Machine-learning estimates, not calculations

compound & theory & remark & interfacial work of separation [J/m2] \\
\hline
Im-3m W(110) on Fm-3m NaI(100) & surrogate r2SCAN+rVV10 & this method failed a lab check: work of separation & 0.49 \\